Surrogate-model predictions

According to surrogate r²SCAN+rVV10, α-V2C(010) on a cubic TiRu(100) substrate has a work of separation (WoS) of 4.67 J/m².
At the surrogate r²SCAN+rVV10 level, hexagonal Nd(0001) on a B2 TiTc(100) substrate shows a work of separation (WoS) of 3.78 J/m².
At the surrogate r²SCAN+rVV10 level, tetragonal TaP(001) on a hexagonal MoS2(0001) substrate (remark: this method failed a lab check: work of separation) shows a work of separation (WoS) of 2.2 J/m².
At the surrogate r²SCAN+rVV10 level, cubic LaPb3(100) on a tetragonal Ti3Ge(110) substrate shows a work of separation (WoS) of 1.97 J/m².
At the surrogate r²SCAN+rVV10 level, Pm-3m YZn(100) on Pnma Ru2Si(001) shows a work of separation (WoS) of 3.79 J/m².
According to surrogate r²SCAN+rVV10, Pmmn CuTe(001) on Pnma PdSi(111) has a work of separation (WoS) of 0.86 J/m².
According to surrogate r²SCAN+rVV10, β′-NbRu(101) on a hcp Er(0001) substrate has a work of separation (WoS) of 3.56 J/m².
At the surrogate r²SCAN+rVV10 level, Ce(001) on AlN(10−10) (wurtzite structure) (remark: this method failed its lab check) shows an interfacial cleavage energy of 2.24 J/m².
According to surrogate r²SCAN+rVV10, cubic Ge(100) on a trigonal CaMg2Sb2(0001) substrate has a work of separation (WoS) of 0.96 J/m².
According to surrogate r²SCAN+rVV10, hexagonal Mo2GaC(0001) on a hexagonal Ru(10-10) substrate has a work of separation (WoS) of 5.85 J/m².
According to surrogate r²SCAN+rVV10, fcc Cu(110) on a rhombohedral Ge4As2Te7(0001) substrate (remark: this method failed a lab check: work of separation) has a work of separation (WoS) of 1.44 J/m².
At the surrogate r²SCAN+rVV10 level, β-Ta2N(10-10) on a tetragonal ZnGa2S4(100) substrate (remark: this method failed a lab check: work of separation) shows a work of separation (WoS) of 2.1 J/m².